Within ML-r²SCAN shifted to the HSE06 gap, AsON (space group I212121) is found to have a refractive index at 589 nm (along c) of 1.96.
InMn2AgTe4 (space group I-42m) was studied in ML-r²SCAN+rVV10 shifted to the HSE06 gap, where its refractive index at 589 nm (along c) equals 3.17.
Within ML-r²SCAN shifted to the HSE06 gap, AgNi2F5 (space group Cmcm) is found to have a refractive index at 589 nm (along c) of 1.62.
Sn2SiS4 (space group Pnma) was studied in ML-r²SCAN shifted to the HSE06 gap, where its refractive index at 589 nm (along c) equals 3.08.
AgNaP8O13 (space group P2221) was studied in ML-r²SCAN+rVV10 shifted to the HSE06 gap, where its refractive index at 589 nm (along c) equals 1.76.
Sc2GdRb3O6 (space group I-42d) was studied in ML-r²SCAN shifted to the HSE06 gap, where its refractive index at 589 nm (along c) equals 1.81.
Within ML-r²SCAN shifted to the HSE06 gap, Ba2AgCuS2F2 (space group P-4m2) is found to have a refractive index at 589 nm (along c) of 2.20.
Within ML-r²SCAN shifted to the HSE06 gap, MgAl2O7B2 (space group R32) is found to have a refractive index at 589 nm (along c) of 1.53.
Within ML-r²SCAN shifted to the HSE06 gap, ZnMn2Rb8CsH15 (space group Cm) is found to have a refractive index at 589 nm (along c) of 1.75.
Within ML-r²SCAN shifted to the HSE06 gap, AgRbSeO4 (space group P31c) is found to have a refractive index at 589 nm (along c) of 1.68.
BaMo(AsO4)2 (space group P-3) was studied in ML-r²SCAN+U shifted to the HSE06 gap, where its refractive index at 589 nm (along c) equals 1.97.
Within ML-r²SCAN shifted to the HSE06 gap with spin–orbit coupling, Tl2MgS2 (space group Ibam) is found to have a refractive index at 589 nm (along c) of 3.19.
Within ML-r²SCAN shifted to the HSE06 gap, LiNaSiF6 (space group P21) is found to have a refractive index at 589 nm (along c) of 1.35.
K4GeO3 (space group Pbca) was studied in ML-r²SCAN shifted to the HSE06 gap, where its refractive index at 589 nm (along c) equals 1.80.
Sn4BaTe5 (space group I4/mmm) was studied in ML-r²SCAN shifted to the HSE06 gap with spin–orbit coupling, where its refractive index at 589 nm (along c) equals 4.32.
Within ML-r²SCAN+rVV10 shifted to the HSE06 gap, C18H12ClCu2P4O2 (space group Ama2) is found to have a refractive index at 589 nm (along c) of 2.02.